ML estimates for known or invented materials (not calculations)

ML-r²SCAN and HSE06 run on Zn2V2O7 in C2/c finished: ε∞ = 3.8
ML-r²SCAN run on CaPuHg4Mo2O12 in P1 finished: mh* = 3 m₀